Approximate values: calculated results with some random noise added.

Approximate HSE06 + SOC predicts the band offset CBM(second layer) − CBM(first layer) for the Al0.0625Ga0.9375As0.5Sb0.5/In0.75Al0.25As0.4375P0.5625 heterojunction, (001) orientation, at the in-plane lattice constant of InP to be -0.2 eV.
System: migration of the platinum interstitial in zirconium orthosilicate (I41/amd, No. 141, zircon-type, 2+ charge state); functional: approximate HSE; E_mig along [0 0 1]: about 0.95 eV.
[approximate HSE06 + SOC] The band offset CBM(second layer) − CBM(first layer) for the In0.1875Ga0.8125As0.375Sb0.625/InAs heterojunction, (001) orientation, at the in-plane lattice constant of GaSb is -0.49 eV.
The band offset CBM(film) − CBM(substrate) for PrSF(001) [P4/nmm]/PdS2(001) [Pbca] (remark: 4f levels left out), according to approximate r2SCAN+rVV10 with HSE06 band edges, is about -0.5 eV.
For the (-/0) charge transition level above the VBM of the lithium–oxygen complex (Li_Al–O_N) in wurtzite aluminium nitride (P63mc, No. 186), approximate PBE0 yields about 1.5 eV.
Turning to the tin–vacancy complex (Sn_In–V_Ga) in CuAu-I ordered InGaAs2 (alloy in an ordered configuration) (remark: Sn_In–v_Ga can rearrange into a lower defect; v_Ga can rearrange into a lower defect), the approximate HSE association energy (neutral defects, energy cost of separating the pair) amounts to 0.71 eV.
Note on the Y0.8Mg0.2O1.4/4H-SiC insulator-semiconductor interface (remark: a learned potential made the glass; this method failed a lab check: barrier for electrons): conduction band offset (insulator relative to the semiconductor) with approximate r2SCAN with hybrid band edges is 0.3 eV.
Note on ZnSnSb2(110) [I-42d]/BiCuS2(100) [Pnma]: band offset CBM(film) − CBM(substrate) with approximate r2SCAN+rVV10 with HSE06 band edges is about 0.08 eV.
The entry for Mg on Hf's site next to N on O's site in HfZrO4 (Pc, an ordered alloy) records the approximate r²SCAN energy of the lowest-lying structure found with net charge -3 and pair distance 4.24 Å, referenced to the closest pair as about -0.51 eV.
